crystal, space group, method, remark, result
NbZn₃ contact on 6H-SiC (0001), -, ML-r2SCAN with HSE06 band edges, this method failed a lab check, Schottky barrier to the conduction band 1.00 eV
Ca₃AgGa₃Ge₂, No. 189, ML-r2SCAN meta-GGA, -, plasma frequency ω_p 3.15 eV
Al (110) deposited on GeSb₂Te₄ (0001), -, ML-r2SCAN+rVV10 with HSE06 band edges, this method failed a lab check, Schottky barrier to the conduction band -0.13 eV
Pt₆HfGa₅, No. 189, ML-GGA-PBEsol, -, G 59 GPa